Output of a DFT surrogate (not calculations):

crystal, space group, case, functional, remark, result
BaH2Te2O8, #9, -, ML-r²SCAN, -, ε∞ 3.34
TiN(001) on KCl(001) (rock salt structure), -, -, ML-r2SCAN+rVV10, this method failed a lab check, work of separation (WoS) 0.30 J/m2
IrAgCdH6, #5, -, ML-r²SCAN, -, hole mass 0.74 m_e
In4AsSe3, #139, -, ML-r²SCAN, -, bulk modulus 64 GPa
"non-crystalline GeO2-PbO-In2O3 (37.2 mol% PbO and 9.3 mol% In2O3, balance GeO2)", -, -, ML-r²SCAN, a learned potential made the glass, static dielectric constant ε0 13.4
"junction between Cd0.0625Mg0.9375S and In0.75Al0.25P, (001) orientation, at the in-plane lattice constant of InP", -, -, ML-HSE06 with spin–orbit coupling, this method failed a lab check, valence band step from In0.75Al0.25P to Cd0.0625Mg0.9375S -1.66 eV
amorphous Y41Si38Ti21 oxide, -, -, ML-r²SCAN, a learned potential made the glass, static dielectric constant ε0 13.3
YSc3O6, #206, Mn_Sc, "an ML model of the study of a defect (r2SCAN, against HSE06's band edges)", further charges may be stable, "energy of formation of the defect with the Fermi energy at the gap centre, in the growth limit that favours it 0.68 eV"
La2Au5Zn3, Ibam, -, ML-r²SCAN, -, modulus of rigidity 16.5 GPa
Zn5SeS4, #119, -, ML-r2SCANh, without LO-TO splitting, top zone-centre optical mode 336 cm^-1
Sr2Ru2GeSi, #99, -, ML-r²SCAN, -, modulus of rigidity 31.6 GPa
CaCu2SiSe2S2, #5, F_Se, ML-HSE, further charges may be stable, (0/+) charge transition level above the VBM 1.60 eV
InGaO3(0001) surface, #194, from the bulk band edges, ML-r²SCAN, -, IP 7.25 eV
Hf3Sr–a-Al2O3 interface, -, -, ML-r²SCAN, a learned potential made the glass, work of separation with slabs frozen at the interface geometry 2.51 J/m2
MgC, #189, "migration of the carbon vacancy, path: the easiest", ML-r2SCAN on a learned potential's paths, -, activation barrier for hopping 1.86 eV
CaNi4Zn8, #139, -, ML-HSE, -, predicted band gap Eg 0.00 eV
Pm-3n Nb3Pt(100) on P-4m2 Ga2AsP(100) [zincblende (110)], -, -, ML-r2SCAN+rVV10 with HSE06 band edges, this method failed a lab check, Schottky barrier Φn 1.00 eV
KZrPS5, #12, -, ML-r2SCAN and r2SCAN+rVV10, -, static relative permittivity 9.4
non-crystalline Te45Se44Ge11, -, -, ML-r²SCAN, a learned potential made the glass, static dielectric constant ε0 19.2
amorphous P84La16 oxide, -, -, ML-r2SCAN+rVV10, a learned potential made the glass, energy of formation from the elements -2.54 eV/atom
crystalline Ti3ScN4 on amorphous ZrO2 with 2 O/nm² between them, -, -, ML-r²SCAN, a learned potential made the glass, work of separation with slabs frozen at the interface geometry 3.73 J/m2
ScNi2Ga on GaAs(110), -, -, ML-r²SCAN, -, energy per unit interface area 0.22 J/m2
"junction between AlP0.1875Sb0.8125 and In0.375Al0.625As0.6875Sb0.3125, (001) orientation, at the in-plane lattice constant of InP0.9375Sb0.0625", -, -, ML-HSE06 with spin–orbit coupling, this method failed a lab check, conduction band step from AlP0.1875Sb0.8125 to In0.375Al0.625As0.6875Sb0.3125 -0.15 eV
Cs2GeTe3(111) surface, #36, from the bulk band edges, ML-r2SCAN+rVV10, -, IP 4.17 eV
Ti(10-10)–ML ZrNCl interface, -, -, ML-r2SCAN+rVV10 with HSE06 band edges, this method failed a lab check, Schottky barrier Φn -0.23 eV
MgAl2SiO6, #12, -, ML-GGA-PBEsol, -, modulus of rigidity 85 GPa
Al0.4375Ga0.5625Sb/In0.25Al0.25Ga0.5As0.5Sb0.5 on In0.9375Al0.0625As(001), -, -, ML-HSE06 with spin–orbit coupling, this method failed a lab check, conduction band step from Al0.4375Ga0.5625Sb to In0.25Al0.25Ga0.5As0.5Sb0.5 -0.58 eV
ThCuAl2(010) surface, #63, -, an ML model of the study of adsorption in HSE06 (starting from r2SCAN+rVV10's structures), -, E_ads of CO (HSE06) -1.64 eV
La24ScAl2Zn8C3, P-3m1, -, ML-r²SCAN, -, formation energy from the elements -0.22 eV/atom
CaNb4Se8(11-1) surface, #12, -, ML-r²SCAN, -, IP 5.13 eV
non-crystalline Si52Te28In20, -, -, ML-r2SCAN with HSE06's shift, a learned potential made the glass; this method failed a lab check, predicted optical band gap Eg from the Tauc plot 0.65 eV
SrCaAl4Te8, #89, "single Al ↔ Te site swap, charge: 0", ML-r2SCAN+rVV10, -, site-exchange energy for two neighboring atoms 4.21 eV